Machine-learning estimates, not calculations

Formula; System; Theory; Remark; Result
m-HfO2; Ag on Hf's site next to Si on O's site; surrogate HSE06; shallow levels aren't counted; thermodynamic +3/+1 level above the valence band 2.17 eV
rutile SnO2; La on Sn's site next to Zr on Sn's site; ML-HSE06; -; pair binding energy at total charge 0 0.4 eV
diamond-cubic Ge; vanadium interstitial adjacent to a substitutional Ga dopant; ML-estimated DFT-HSE06; shallow levels aren't counted; (+1/0) charge transition level above the VBM 0.56 eV
anatase TiO2; Mo_Ti-Si_Ti complex; ML-predicted HSE06; -; reaction energy gain for Mo_Ti(+2) + Si_Ti(+1) → Mo_Ti–Si_Ti(+3) 0.01 eV